Compound; Space group; Case; Method; Result
BeZn2S3; Cc; at 300 K; ML-r2SCAN+rVV10; isotopically pure lattice thermal conductivity 19.0 W/(m K)
Ti2Ta2O9; P2/m; -; ML-r2SCAN meta-GGA; static permittivity 59.5
TiAgZnIn; P4mm; -; ML-r2SCAN meta-GGA; energy of formation -0.13 eV/atom
BiIn2Te4; Imma; -; ML-HSE06 hybrid DFT; predicted band gap 0.00 eV